compound & theory & remark & work of separation [J/m²] \\
\hline
Mo(110) in contact with rutile-structured IrO$_{2}$(110) & ML-r²SCAN+rVV10 & this method failed a lab check & 4.10 \\
Zn(0001) in contact with tungsten carbide-structured MoC(10−11) & ML-r²SCAN+rVV10 & this method failed a lab check & 2.43 \\
Pt(001) on SrVO3(110) (cubic perovskite structure) & ML-r²SCAN+rVV10 & this method failed a lab check & 1.41 \\
Ru(0001) in contact with VSi-ended A15-structured V$_{3}$Si(001) & ML-r²SCAN+rVV10 & this method failed a lab check & 5.15 \\
W(110) in contact with B-ended aluminium diboride-structured VB$_{2}$(0001) & ML-r²SCAN+rVV10 & this method failed a lab check & 5.74 \\
Ce(001) in contact with TaN(10−10) (tungsten carbide type) & ML-r²SCAN+rVV10 & this method failed a lab check & 2.99 \\
Ir(001) in contact with Ti-ended 312 MAX-structured Ti$_{3}$AlC$_{2}$(0001) & ML-r²SCAN+rVV10 & this method failed a lab check & 6.53 \\
Rh(001) in contact with ζ-Fe2N-structured Mo$_{2}$C(111) & ML-r²SCAN+rVV10 & this method failed a lab check & 4.59 \\
Pt(111) in contact with scheelite-structured SrMoO$_{4}$(112) & ML-r²SCAN+rVV10 & this method failed a lab check & 0.74 \\
Pb(111) in contact with β-YF3-structured YF$_{3}$(001) & ML-r²SCAN+rVV10 & this method failed a lab check & 0.39 \\
TiAl(101) in contact with wurtzite-structured BeO(11−20) & ML-r²SCAN+rVV10 & this method failed a lab check & 0.82 \\
Pt$_{3}$Sn(111) in contact with sinoite-structured Si$_{2}$N$_{2}$O(010) & ML-r²SCAN+rVV10 & this method failed a lab check & 2.04 \\
CuAu(101) in contact with molybdenum disilicide-structured WSi$_{2}$(110) & ML-r²SCAN+rVV10 & this method failed a lab check & 2.81 \\
Re(0001) in contact with C(111) (diamond type) & ML-r²SCAN+rVV10 & this method failed a lab check & 2.63 \\
Pt(111) on Si-ended RuSi(111) (caesium chloride structure) & ML-r²SCAN+rVV10 & this method failed a lab check & 3.79 \\
Au(111) in contact with rock salt-structured ZrC(110) & ML-r²SCAN+rVV10 & this method failed a lab check & 3.02 \\